{"compound": "solid solution of magnesium in tantalum at a temperature of 750 K", "method": "ML-r2SCAN meta-GGA", "Gibbs free energy of grain boundary segregation [eV]": -0.63}
{"compound": "solid solution of beryllium in titanium at a temperature of 600 K", "method": "ML-r2SCAN meta-GGA", "Gibbs free energy of grain boundary segregation [eV]": -0.38}
{"compound": "solid solution of technetium in aluminum at a temperature of 900 K", "method": "ML-r2SCAN meta-GGA", "Gibbs free energy of grain boundary segregation [eV]": -0.27}
{"compound": "solid solution of magnesium in silver at a temperature of 850 K", "method": "ML-r2SCAN meta-GGA", "Gibbs free energy of grain boundary segregation [eV]": -0.13}
{"compound": "solid solution of copper in gold at a temperature of 700 K", "method": "ML-r2SCAN meta-GGA", "Gibbs free energy of grain boundary segregation [eV]": -0.15}
{"compound": "Hf in Ag at 550 K", "method": "ML-r2SCAN meta-GGA", "Gibbs free energy of grain boundary segregation [eV]": -0.10}
{"compound": "solid solution of scandium in aluminum at a temperature of 550 K", "method": "ML-r2SCAN meta-GGA", "Gibbs free energy of grain boundary segregation [eV]": -0.38}
{"compound": "solid solution of niobium in gold at a temperature of 600 K", "method": "ML-r2SCAN meta-GGA", "Gibbs free energy of grain boundary segregation [eV]": -0.20}
{"compound": "K in Rh at 400 K", "method": "ML-r2SCAN meta-GGA", "Gibbs free energy of grain boundary segregation [eV]": -1.76}
{"compound": "solid solution of technetium in copper at a temperature of 750 K", "method": "ML-r2SCAN meta-GGA", "Gibbs free energy of grain boundary segregation [eV]": -0.29}
{"compound": "solid solution of strontium in palladium at a temperature of 800 K", "method": "ML-r2SCAN meta-GGA", "Gibbs free energy of grain boundary segregation [eV]": -1.01}
{"compound": "Au in Al at 500 K", "method": "ML-r2SCAN meta-GGA", "Gibbs free energy of grain boundary segregation [eV]": -0.45}
{"compound": "Zn in Al at 650 K", "method": "ML-r2SCAN meta-GGA", "Gibbs free energy of grain boundary segregation [eV]": -0.16}
{"compound": "solid solution of gold in copper at a temperature of 900 K", "method": "ML-r2SCAN meta-GGA", "Gibbs free energy of grain boundary segregation [eV]": -0.32}
{"compound": "Cd solute in hcp Co at 750 K", "method": "ML-r2SCAN meta-GGA", "Gibbs free energy of grain boundary segregation [eV]": -0.58}
{"compound": "C in Ru at 650 K", "method": "ML-r2SCAN meta-GGA", "Gibbs free energy of grain boundary segregation [eV]": -1.07}
{"compound": "solid solution of calcium in copper at a temperature of 450 K", "method": "ML-r2SCAN meta-GGA", "Gibbs free energy of grain boundary segregation [eV]": -1.41}
{"compound": "solid solution of iodine in cobalt at a temperature of 550 K", "method": "ML-r2SCAN meta-GGA", "Gibbs free energy of grain boundary segregation [eV]": -1.28}
{"compound": "solid solution of rhodium in cobalt at a temperature of 450 K", "method": "ML-r2SCAN meta-GGA", "Gibbs free energy of grain boundary segregation [eV]": -0.24}
{"compound": "solid solution of arsenic in copper at a temperature of 850 K", "method": "ML-r2SCAN meta-GGA", "Gibbs free energy of grain boundary segregation [eV]": -0.58}
{"compound": "solid solution of iodine in silver at a temperature of 400 K", "method": "ML-r2SCAN meta-GGA", "Gibbs free energy of grain boundary segregation [eV]": -0.70}
{"compound": "solid solution of thallium in gold at a temperature of 750 K", "method": "ML-r2SCAN meta-GGA", "Gibbs free energy of grain boundary segregation [eV]": -0.37}
{"compound": "solid solution of palladium in cobalt at a temperature of 550 K", "method": "ML-r2SCAN meta-GGA", "Gibbs free energy of grain boundary segregation [eV]": -0.31}
{"compound": "solid solution of aluminum in tungsten at a temperature of 750 K", "method": "ML-r2SCAN meta-GGA", "Gibbs free energy of grain boundary segregation [eV]": -0.54}